compound  space group  system  method  remark  result
amorphous As29Si10S61  -  -  ML-HSE06  a learned potential made the glass  estimated band gap (tail states excluded) 2.95 eV
orthorhombic Ag2ZnGeSe2S2  #31  point defect V_Se⁰, Se-rich chemical potentials  ML-r2SCAN+rVV10  -  defect formation energy 1.84 eV
monoclinic Te2SO3  #4  -  ML-r2SCAN+rVV10  -  estimated E_gap 2.11 eV
amorphous 37.2In2O3–54SnO2–8.8Ga2O3 (mol%)  -  -  ML-r2SCAN+rVV10  a learned potential made the glass  energy of formation -1.80 eV per atom
orthorhombic LiScO2 (lithium scandate)  #62  (100) surface, from the bulk band edges  ML-r2SCAN  -  valence band maximum below the vacuum level 5.92 eV
triclinic CuNiSe2  #2  (100) surface  ML-r2SCAN  -  E_vac − EF 5.49 eV
orthorhombic RbSmSiS4  #19  point defect Al_Si  ML-r2SCAN+rVV10 with HSE06 band edges  further charges may be stable; 4f levels left out  trap level Et − Ev (0/−) 0.94 eV
KBa2Pt  P-3m1  (0001) surface  ML-r2SCAN+rVV10  -  E_surf 0.16 J m⁻²